Values estimated by a neural network (not simulated directly).

With ML-r2SCAN meta-GGA, we obtain for the interface between crystalline IrMo and amorphous Al2O3 (remark: a learned potential made the glass; this method failed a lab check) an effective workfunction Φ_eff of 4.8 eV.
Calculations on the interface between Ta3Re and amorphous Al2O3 with ML-r2SCAN meta-GGA (remark: a learned potential made the glass; this method failed a lab check) yield an effective workfunction Φ_eff of 3.9 eV.
With ML-r2SCAN meta-GGA, we obtain for the interface between W3Nb and amorphous HfSiO4 (remark: a learned potential made the glass; this method failed a lab check) an effective workfunction Φ_eff of 4.1 eV.
Calculations on the interface between crystalline TaHfN2 and amorphous ZrO2 with ML-r2SCAN meta-GGA (remark: a learned potential made the glass; this method failed a lab check) yield an effective workfunction Φ_eff of 4.1 eV.
With ML-r2SCAN meta-GGA, we obtain for the interface between PdSb and amorphous ZrO2 (remark: a learned potential made the glass; this method failed a lab check) an effective workfunction Φ_eff of 4.7 eV.
Calculations on the interface between VBa and amorphous Al2O3 with ML-r2SCAN meta-GGA (remark: a learned potential made the glass; this method failed a lab check) yield an effective workfunction Φ_eff of 3.3 eV.
With ML-r2SCAN meta-GGA, we obtain for the interface between Mg3La and amorphous HfO2, with 4.5 interfacial O atoms per nm² (remark: a learned potential made the glass; this method failed a lab check) an effective workfunction Φ_eff of 3.3 eV.
With ML-r2SCAN meta-GGA, we obtain for the interface between Nb3Pb and amorphous ZrO2 (remark: a learned potential made the glass; this method failed a lab check) an effective workfunction Φ_eff of 4.1 eV.
Calculations on the interface between crystalline Ru3Cu and amorphous HfO2, with 2 interfacial O atoms per nm² with ML-r2SCAN meta-GGA (remark: a learned potential made the glass; this method failed a lab check) yield an effective workfunction Φ_eff of 4.8 eV.
With ML-r2SCAN meta-GGA, we obtain for the interface between Pt3Tl and amorphous HfO2 (remark: a learned potential made the glass; this method failed a lab check) an effective workfunction Φ_eff of 4.7 eV.
Calculations on the interface between Os3Ni and amorphous ZrO2, with 4.5 interfacial O atoms per nm² with ML-r2SCAN meta-GGA (remark: a learned potential made the glass; this method failed a lab check) yield an effective workfunction Φ_eff of 4.9 eV.
Calculations on Y3Nb on amorphous HfO2 with ML-r2SCAN meta-GGA (remark: a learned potential made the glass; this method failed a lab check) yield an effective workfunction Φ_eff of 3.3 eV.
Calculations on the interface between crystalline Ta3Zn and amorphous HfSiO4 with ML-r2SCAN meta-GGA (remark: a learned potential made the glass; this method failed a lab check) yield an effective workfunction Φ_eff of 4.1 eV.
With ML-r2SCAN meta-GGA, we obtain for the interface between largely disordered LaMo and amorphous Al2O3, with 2 interfacial O atoms per nm² (remark: a learned potential made the glass; this method failed a lab check) an effective workfunction Φ_eff of 3.1 eV.
With ML-r2SCAN meta-GGA, we obtain for the interface between BaZn and amorphous HfSiO4 (remark: a learned potential made the glass; this method failed a lab check) an effective workfunction Φ_eff of 3.6 eV.
With ML-r2SCAN meta-GGA, we obtain for the interface between crystalline Zr3TiN4 and amorphous SiO2 (remark: a learned potential made the glass; this method failed a lab check) an effective workfunction Φ_eff of 3.2 eV.
Calculations on the interface between TcZr and amorphous Al2O3 with ML-r2SCAN meta-GGA (remark: a learned potential made the glass; this method failed a lab check) yield an effective workfunction Φ_eff of 3.7 eV.
Calculations on the interface between FeNb and amorphous HfSiO4 with ML-r2SCAN meta-GGA (remark: a learned potential made the glass; this method failed a lab check) yield an effective workfunction Φ_eff of 4.1 eV.
With ML-r2SCAN meta-GGA, we obtain for the interface between BeTi and amorphous SiO2 (remark: a learned potential made the glass; this method failed a lab check) an effective workfunction Φ_eff of 3.7 eV.
With ML-r2SCAN meta-GGA, we obtain for the interface between Lu3Y and amorphous ZrO2, with 4.5 interfacial O atoms per nm² (remark: a learned potential made the glass; this method failed a lab check) an effective workfunction Φ_eff of 3.5 eV.
Calculations on the interface between Al3Pb and amorphous HfO2 with ML-r2SCAN meta-GGA (remark: a learned potential made the glass; this method failed a lab check) yield an effective workfunction Φ_eff of 3.5 eV.
With ML-r2SCAN meta-GGA, we obtain for Nb3Be on amorphous Al2O3 (remark: a learned potential made the glass; this method failed a lab check) an effective workfunction Φ_eff of 3.9 eV.
With ML-r2SCAN meta-GGA, we obtain for the interface between largely disordered Tl3Hf and amorphous ZrO2, with 2 interfacial O atoms per nm² (remark: a learned potential made the glass; this method failed a lab check) an effective workfunction Φ_eff of 3.7 eV.
With ML-r2SCAN meta-GGA, we obtain for the interface between crystalline Mo3AlC4 and amorphous HfO2, with 2 interfacial O atoms per nm² (remark: a learned potential made the glass; this method failed a lab check) an effective workfunction Φ_eff of 4.0 eV.